{"compound": "SbP3O9", "space_group": "Cc", "method": "ML-r²SCAN+rVV10", "κL (avg., isotopically pure, 300 K, r2SCAN-BTE) [W/m-K]": 1.12}
{"compound": "Y3Ga3Al2O12", "space_group": "Ia-3d", "system": "temperature: 300", "method": "ML-r2SCAN", "κL (avg., isotopically pure, 300 K, r2SCAN-BTE) [W/m-K]": 9.8}